Estimates for ideal, clean interfaces

Task: estimate the ML-predicted r2SCAN+rVV10 result for C2/m Pt3Si(11-1) grown on I41/amd Sn(110).
Answer: separation work 2.45 J m-2

Task: estimate the ML-predicted r2SCAN+rVV10 result for Pm-3n V3Sb(110) grown on Fm-3m K2SnCl6(110) (remark: this method failed a lab check: work of separation).
Answer: separation work 2.15 J m-2

Task: estimate the ML-predicted r2SCAN+rVV10 result for Pmmn CuTe(001) grown on P213 CoSi(111).
Answer: separation work 1.39 J m-2

Q: What does ML-predicted r2SCAN+rVV10 give for P-3m1 PtTe2(0001) on Pmn21 WTe2(001)?
A: The separation work is 0.32 J m-2.